Neural-network predictions for real and hypothetical materials (not simulated directly):

According to ML-r2SCAN meta-GGA, Ba2Pd4In3Ag [P-4m2, no. 115] has a small-sphere absorption in water over the 400–700 nm range of 30.9 μm²/μm³.

At the ML-r2SCAN meta-GGA level, Y4Sc36In12Ga3Co [P4/mmm] shows a small-sphere absorption in water over the 700–1350 nm range of 5.08 μm²/μm³.

According to ML-HSE06 hybrid DFT, UTa3V2Se2O18 [C2/c] has a birefringence magnitude of 0.125.

At the ML-r²SCAN+rVV10 and r²SCAN level, Li2In2Te3S [C2] shows an effective mass of the electron polaron of 0.265 m_0.

According to ML-r2SCAN meta-GGA, Sr2B3C [Imm2] has a density of states at the Fermi level of 0.269 per eV per atom.

At the ML-r2SCAN meta-GGA level, KNa7O12 [R-3, no. 148] (300 K) shows a frequency at which the normalised accumulated lattice thermal conductivity reaches 50% of 52.3 cm⁻¹.

At the ML-r²SCAN+U level, GdLuO3 [Pnma, no. 62] (300 K) shows an anharmonic linewidth/frequency (heat-capacity-weighted, %) of 5.71.

At the ML-r²SCAN+rVV10 level, C13H14O3 [P-1] (at 300 K) shows a phonon thermal diffusivity D_ph of 0.97 mm²/s.

At the ML-r2SCAN meta-GGA level, WVAl [I4mm] shows a B of 201 GPa.

According to ML-r2SCAN meta-GGA, a neutral oxygen-site vacancy (V_O) in La4SbO4I [P-1, no. 2] has a vacancy-induced Δμ_tot of 0.003 μ_B.

At the ML-r²SCAN+U level, C24H22CuN4O8 [P-1, no. 2] shows a magnetic transition temperature (MFA) of 4.1 K.

At the ML-r2SCAN meta-GGA level, Ba2YUS6 [P21/c, no. 14] shows a c-axis hole mass m_h,c of 24.1 m_0.

According to ML-r2SCAN meta-GGA, YIr2Al5 [Immm] has an electronic DOS at the Fermi energy of 0.405 per eV per atom.

At the ML-r2SCAN meta-GGA level, Ca4YIn5 [P4/mmm, no. 123] shows an intensity reflection coefficient at 633 nm of 60.5 %.

According to ML-r2SCAN meta-GGA, Ca7PaAl21Pt10 [Pnma] has a minimum unscreened plasma frequency of 1.26 eV.

According to ML-r2SCAN meta-GGA, Ti2Ni4In3 [P-3m1, no. 164] has a lowest volume plasmon energy E_p of 13.6 eV.